This document contains no calculations or measurements, only machine-learned estimates of what each named method would give. Some random noise has been added.

Evaluating the relaxed adhesion energy (work per area to split the interface, minimized over which surface keeps the impurity) for the Ca(111)/Sc2O3(110) (bixbyite structure) stack with B impurities at 1.2e15 cm⁻² between the layers (remark: this method failed a lab check: a work of adhesion's change between two substrates) with ML-r2SCAN+rVV10 gives 1.3 J/m2.
[ML-r2SCAN+rVV10] The relaxed adhesion energy (work per area to split the interface, minimized over which surface keeps the impurity) for Cu(111) in contact with Hf-ended aluminium diboride-type HfB2(0001) across an interface containing 10.5 atoms of Ti per square nanometre (remark: this method has passed no lab check, and failed one on pairs that react) is 3.91 J/m².
Q: What is the ML-r2SCAN+rVV10 work of adhesion (energy per area to part the interface into relaxed surfaces, leaving the impurity where the energy is lower) for the Fe(110)/Pt-ended delafossite-type PtCoO2(0001) interface after the addition of 8.8 atoms of N per square nanometre (remark: this method has passed no lab check, and failed one on pairs that react)? A: 4.00 J/m².
Property: interfacial work of separation (both surfaces relaxed, impurity retained by the one that binds it more strongly); system: the Nb(110)/ZrO2(101) (tetragonal zirconia structure) stack with N at a dose of 2.9e14 cm^-2 between the layers (remark: this method failed a lab check: a work of adhesion's change between two substrates); ML-r2SCAN+rVV10 value: 1.88 J/m2.
The ML-r2SCAN value of the work of separation (relaxed separated slabs minus the joined interface, per unit area, with the impurity on its preferred side) for an overlayer of RuAl(110) on aluminium diboride-type ScB2(10-11) with 10.7 atoms/nm² of H at the buried interface (remark: not checked against measurements) is about 1.82 J/m2.
With ML-r2SCAN, the work of adhesion (energy per area to part the interface into relaxed surfaces, leaving the impurity where the energy is lower) for an interface holding an amount of O equivalent to 0.93 ML between Ni(111) and ZnAl2O4(001) (spinel structure) (remark: not checked against measurements) is 0.7 J/m2.
The interfacial work of separation for Sb(0001) on Zr-ended aluminium diboride-type ZrB2(0001) with 11.5 B atoms per square nanometre where the two meet (remark: this method has passed no lab check, and failed one on pairs that react), according to ML-r2SCAN+rVV10, is about 1.46 J/m2.
Property: work of separation; system: the Cd(0001)/V-ended VB2(0001) (aluminium diboride structure) junction incorporating a sheet density of 1.5e15 C atoms per cm² (remark: not checked against measurements); ML-r2SCAN value: about 0.3 J/m².
The ML-r2SCAN+rVV10 value of the relaxed separation work (lower of the values for leaving the impurity on the film or on the substrate) for a layer of Au(001) on a substrate of α-MoB-type WB(112) with Mg at a dose of 2.6e14 cm^-2 sandwiched between them (remark: this method has passed no lab check, and failed one on pairs that react) is 2.5 J/m2.
At the ML-r2SCAN+rVV10 level, the relaxed adhesion energy (work per area to split the interface, minimized over which surface keeps the impurity) for Rh(001) in contact with ZnGa2O4(001) (spinel structure) across an interface containing 4.3 atoms/nm² of C (remark: this method failed a lab check: a work of adhesion's change between two substrates) is about 1.2 J/m².
